Surrogate-model predictions

crystal; method; remark; work of separation [J m⁻²]
Fm-3m Pb(111) on Im-3m W(100); ML-estimated r2SCAN+rVV10; -; 2.95
tetragonal FePt(100)/trigonal CaCd2Sb2(0001); ML-estimated r2SCAN+rVV10; this method failed a lab check: work of separation; 2.12
1T-PtTe2(0001)/cubic RbBr(100); ML-estimated r2SCAN+rVV10; this method failed a lab check: work of separation; 0.23
tetragonal Ti5Se4(110)/rhombohedral LiPb(11-20); ML-estimated r2SCAN+rVV10; -; 0.79
β′-NbRu(101)/tetragonal PbClF(001); ML-estimated r2SCAN+rVV10; this method failed a lab check: work of separation; 1.09
tetragonal TiAl(101)/hexagonal MoS2(0001); ML-estimated r2SCAN+rVV10; this method failed a lab check: work of separation; 1.17
cubic TiN(100)/cubic VH2(110); ML-estimated r2SCAN+rVV10; -; 2.08
hexagonal Hf(0001)/tetragonal VNi3(101); ML-estimated r2SCAN+rVV10; -; 5.13
orthorhombic AuSn4(010)/monoclinic BiO2(11-1); ML-estimated r2SCAN+rVV10; this method failed a lab check: work of separation; 1.43
hexagonal Na3P(10-10)/rhombohedral YOF(0001); ML-estimated r2SCAN+rVV10; -; 0.31
C15 MgCu2(110)/rhombohedral NiS(11-20); ML-estimated r2SCAN+rVV10; -; 2.06
face-centered cubic Ni(111)/zinc-blende ZnTe(111)B; ML-estimated r2SCAN+rVV10; this method failed a lab check: work of separation; 1.8